Surrogate-model predictions

| Compound | Theory | Remark | Separation work [J/m^2] |
|---|---|---|---|
| R-3m Bi2Te2S(0001) on R-3c Cr2O3(0001) | ML-r2SCAN+rVV10 | - | 0.51 |
| paraelectric BaAl₂O₄(0001)/cubic InSb(111)B interface | ML-r2SCAN+rVV10 | - | 0.76 |
| tetragonal Co₂B(110)/cubic V₃Sb(100) interface | ML-r2SCAN+rVV10 | - | 5.02 |
| tetragonal TiAl(101)/palmierite-type Ba₃P₂O₈(0001) interface | ML-r2SCAN+rVV10 | this method failed a lab check: work of separation | 0.72 |
| L12 CuAu₃(100)/tetragonal Mo₃B₂(100) interface | ML-r2SCAN+rVV10 | - | 3.77 |
| hexagonal Ru(10-11)/hexagonal ScTe(10-13) interface | ML-r2SCAN+rVV10 | - | 3.18 |
| orthorhombic CsS(010)/tetragonal HgI₂(001) interface | ML-r2SCAN+rVV10 | - | 0.25 |
| orthorhombic HfSi₂(021)/tetragonal Nb₂₁S₈(110) interface | ML-r2SCAN+rVV10 | - | 3.86 |